Q: What does ML-r²SCAN+rVV10 give for CsRbSiSeS2 (C2/m)?
A: The hole effective mass mp* is 2.81 m_0.

Task: estimate the ML-r²SCAN result for SSrV2O8 (I-4m2).
Answer: hole effective mass mp* 5.0 m_0

Q: What does ML-r²SCAN+rVV10 give for C10F10N2O (P-1)?
A: The hole effective mass mp* is 8.6 m_0.

Task: estimate the ML-r²SCAN result for Rb2SrCdF6 (Amm2).
Answer: hole effective mass mp* 2.41 m_0

Task: estimate the ML-r²SCAN result for dipotassium dimolybdate (K2Mo2O7) (P-1).
Answer: hole effective mass mp* 15.3 m_0

Task: estimate the ML-r²SCAN result for ZnScBS4 (Imma).
Answer: hole effective mass mp* 0.73 m_0

Task: estimate the ML-r²SCAN+rVV10 result for LiTl2RhBr6 (P-3m1).
Answer: hole effective mass mp* 2.14 m_0

Task: estimate the ML-r²SCAN result for MgPt(SO4)3 (R3c).
Answer: hole effective mass mp* 9.8 m_0

Q: What does ML-r²SCAN+U give for Sr4Hf4O11 (P1)?
A: The hole effective mass mp* is 0.88 m_0.

Q: What does ML-r²SCAN+rVV10 give for C10H14IV3O2 (Cc)?
A: The hole effective mass mp* is 23.7 m_0.

Task: estimate the ML-r²SCAN+rVV10 result for stannous selenide (SnSe) (Cmc21).
Answer: hole effective mass mp* 0.39 m_0

Task: estimate the ML-r²SCAN result for CuGePSe (Pca21).
Answer: hole effective mass mp* 0.51 m_0

Task: estimate the ML-r²SCAN+rVV10 result for Pt2TeS3 (C2/m).
Answer: hole effective mass mp* 1.08 m_0

Task: estimate the ML-r²SCAN+rVV10 result for C14H12Rb2N2O4 (C2/c).
Answer: hole effective mass mp* 9.5 m_0

Task: estimate the ML-r²SCAN+U+rVV10 result for MgCo3I8 (R-3m).
Answer: hole effective mass mp* 1.43 m_0

Q: What does ML-r²SCAN+rVV10 give for LiK2SnBr5 (Cm)?
A: The hole effective mass mp* is 0.73 m_0.

Q: What does ML-r²SCAN+rVV10 give for Ge2H7ClN4S (P21/c)?
A: The hole effective mass mp* is 5.9 m_0.

Task: estimate the ML-r²SCAN+rVV10 result for Gd3Bi2RuCl6 (P1).
Answer: hole effective mass mp* 1.78 m_0

Q: What does ML-r²SCAN give for RbTa(PO4)2 (P-3)?
A: The hole effective mass mp* is 6.1 m_0.

Q: What does ML-r²SCAN+rVV10 give for Ba2ZrSe2S2 (I4/mmm)?
A: The hole effective mass mp* is 0.84 m_0.

Task: estimate the ML-r²SCAN result for calcium pyrovanadate (Ca2V2O7) (Fd-3m).
Answer: hole effective mass mp* 1.94 m_0

Q: What does ML-r²SCAN+rVV10 give for Sr3GaSb3 (Cmce)?
A: The hole effective mass mp* is 0.49 m_0.

Q: What does ML-r²SCAN+rVV10 give for C6H18RuN4Se3Sn (P-1)?
A: The hole effective mass mp* is 9.7 m_0.

Task: estimate the ML-r²SCAN+U+rVV10 result for Cs3Mn4Ag3Cl14 (Pm-3m).
Answer: hole effective mass mp* 1.20 m_0

Task: estimate the ML-r²SCAN result for Ag2CdSiSeS3 (Cm).
Answer: hole effective mass mp* 1.02 m_0

Q: What does ML-r²SCAN+rVV10 give for cerous sulfide (Ce2S3) (Fddd)?
A: The hole effective mass mp* is 29.5 m_0.

Task: estimate the ML-r²SCAN result for CaVO3F (C2/c).
Answer: hole effective mass mp* 4.2 m_0

Q: What does ML-r²SCAN+U give for Cr2O2(NO4) (P212121)?
A: The hole effective mass mp* is 12.0 m_0.

Task: estimate the ML-r²SCAN result for CsSr2Co2H11 (I4/mmm).
Answer: hole effective mass mp* 32.2 m_0

Q: What does ML-r²SCAN give for CuC3O4P (Pbca)?
A: The hole effective mass mp* is 4.7 m_0.

Q: What does ML-HSE06 with spin-orbit coupling where it matters, averaged at 300 K, over all directions give for K3Na3Ga6Bi2P8 (P-3m1)?
A: The average effective mass of holes with the HSE06 hybrid functional is 0.33 m_0.

Q: What does ML-r²SCAN+rVV10 give for C4H18B12 (C2/c)?
A: The hole effective mass mp* is 7.8 m_0.